Learned estimates of DFT results for real and hypothetical materials (not first-principles results):

[ML-r²SCAN] Zn9Ga2Ag3Sn in P4mm: minimum plasma energy ħω_p = 5.46 eV
[ML-r²SCAN] La3Pt4 in #148: minimum plasma energy ħω_p = 2.34 eV
[ML-r²SCAN] LaNi6Au2 in #136: minimum plasma energy ħω_p = 2.77 eV
[ML-r²SCAN] La4VNiOs6Ru4 in #65: minimum plasma energy ħω_p = 2.47 eV